# Approximate values from a learned model for materials that may not exist (not first-principles results)

We ran ML-r2SCAN on SnMgOS in P1̄, triclinic and found that its electron density of states mass is 1.00 m_e.

We ran ML-r2SCAN on Ca3GaI3N3Cl2 in P21/c and found that its electron density of states mass is 6.8 m_e.

We ran ML-r2SCAN+rVV10 on C6H6N10O10 in P21/c and found that its electron density of states mass is 13.4 m_e.

We ran ML-r2SCAN on Zn₃Mn₄SrSi₈O₂₄ in P1̄, triclinic and found that its electron density of states mass is 0.43 m_e.